Estimates, from a fitted model

At 300 K, KSb3F10 has an ML-estimated band-gap energy of 5.06 eV.
<!-- Rb2CaS2(H2O)2 ML-estimated band gap E_g: 4.63 eV -->
V1.97As0.03O3 / ML-estimated band gap / 0.45 electron volts
Example 2.3. ZrS0.2Se1.8 has an ML-estimated band-gap energy of 0.98 eV.
Recall that the ML-estimated forbidden gap of NdSbSe2O is 1.12 electron volts.
Similarly, the ML-estimated bandgap of Mg0.92Ga1.87Fe0.13O4 (#227) is 3.38 eV.
Subject: Zn0.05Cu0.95O ML-estimated band-gap energy
Hi, the value is 1.46 eV.
The room-temperature ML-estimated band gap of BaNa2PbS4 is 1.86 eV.
In Na4Mg0.85Ba0.15Si2Se6 the ML-estimated band gap is 3.33 eV at room temperature.
material=Sb4Ge3O12, property=ML-estimated band gap, value=3.5 electron volts
Recall that the ML-estimated band gap of AlAs0.8P0.2 is 1.97 eV.
In the case of Tl0.022InCu0.528Ag0.4Te2, the room-temperature ML-estimated E_g is 0.49 electron-volts.
The standard ML-estimated band gap of Ba3Gd2(PO4)4 is 7.02 electron volts.
KLaSiSe4 (#4) features an ML-estimated band gap energy of 2.85 electron volts.
Similarly, the ML-estimated band gap energy of Sm6Co(GeTe7)2 is 0.39 eV.
Caption: Lu1.84Tm0.16WO6 unit cell. ML-estimated band gap: 4.1 eV.